Output of a DFT surrogate for possibly hypothetical materials (not first-principles results):

At the ML-r2SCAN+rVV10 level, the scandium(10-10)–single-layer platinum disulfide interface shows an unrelaxed work of adhesion of 6.65 J/m2.

According to ML-RPBE, the Y6W2O(110) surface (space group P42/mnm, tetragonal) has a ΔE_ads(CO) at the RPBE level of -2.60 eV.

At the ML-r²SCAN level, LaSrIO6 (space group P312, trigonal) shows a hole effective mass m_h* of 5.5 m0.

At the ML-HSE06 level, K3Tl3Te4Se2O9 (space group P213) shows an estimated E_gap of 3.59 eV.

At the ML-r²SCAN level, PdBi deposited on amorphous zirconia (remark: a learned potential made the glass) shows an unrelaxed W_sep of 0.11 J/m2.

At the ML-r²SCAN level, the InFeF4(001) surface (space group I4/mcm, tetragonal) shows a surface energy γ of 0.19 J/m2.

According to ML-HSE06, C4H11N9O8 (space group P-1, triclinic) has an estimated E_gap of 3.16 eV.

At the ML-HSE06 level, Ti6AuBi (space group Pm-3) shows an estimated E_gap of 0.00 eV.

At the ML-r2SCAN+rVV10 with HSE06 band edges level, CuAu(101) on Ga2O3(0001) (corundum structure) shows an electron injection barrier of 2.00 eV.

According to ML-HSE06, Na2CoAg2Bi3F16 (space group P-3, trigonal) has an estimated E_gap of 2.64 eV.

At the ML-r2SCAN with HSE06 band edges level, Se on Zn's site in ZnSe (space group C2) (in the growth that favours it most) (remark: further charges may be stable) shows a defect formation energy at mid-gap of 1.79 eV.

According to ML-r²SCAN, Zr2Mn3Fe10Ir3 (space group P1, triclinic) has an intrinsic resistivity at 300 K of 75 uOhm cm.